Ba$_3$Sr$_2$SnS$_6$ [C2]
functional: ML-r2SCAN and r2SCAN+rVV10
ε$_∞$: 5.2

WC4O4 [R-3]
functional: ML-HSE06 hybrid DFT
ε$_∞$: 3.4